ML estimates

S15Sb24Se47Te14 glass; an ML model of a learned potential; ρ_mass: 4.9 g/cm3